NaCeP2S6 in P-1, N substituting for S, growth conditions most conducive to defect formation
functional: ML-r2SCAN+rVV10 with HSE06 band edges
remark: further charges may be stable
formation energy with Fermi level in mid gap: 1.57 eV

amorphous Si79Ba21 oxide
functional: ML-r²SCAN
remark: a learned potential made the glass
static dielectric constant: 6.52

Sm/BeTe(110)
functional: ML-r²SCAN
interface energy: -1.97 J/m²

Cu3OCl in Cmme, (110) surface, from the bulk band edges
functional: ML-HSE06
ionization energy: 5.74 eV

tin dioxide(10-1) in P21/c, from the bulk band edges
functional: ML-HSE06
ionization energy: 8.80 eV

63SiO2-23.3K2O-7.5Na2O-6.2P2O5 glass (mol%)
functional: ML-r2SCAN with HSE06's shift
remark: a learned potential made the glass; this method failed a lab check
predicted Tauc gap: 5.85 eV

NaNb0.25Sb0.75O3/LaAlO3 heterostructure on SrTiO3(001)
functional: an ML model of a dielectric-dependent hybrid + spin-orbit coupling
remark: this method failed a lab check
hole barrier from the first layer into the second: -0.63 eV

a-Dy0.7Ga0.3O1.5 deposited on InP
functional: ML-r2SCAN with hybrid band edges, after melting in r2SCAN
remark: this method failed a lab check; 4f levels left out
electron barrier: 1.98 eV

copper zinc silicon sulfide in Pmn21, vacant Cu site, growth conditions most conducive to defect formation
functional: ML-r2SCAN with HSE06 band edges
remark: further charges may be stable
formation energy with Fermi level in mid gap: -0.30 eV

Ba3Ca3AlRh2F21 in C2/m
functional: ML-r2SCAN+U and HSE06
electronic permittivity: 2.33

Si3Nb on amorphous ZrO2
functional: ML-r²SCAN
remark: a learned potential made the glass
unrelaxed work of separation: 1.76 J/m²

59HfO2-31.7SiO2-9.3Y2O3 glass (mol%)
functional: ML-r2SCAN with HSE06's shift
remark: a learned potential made the glass; this method failed a lab check
predicted Tauc gap: 5.79 eV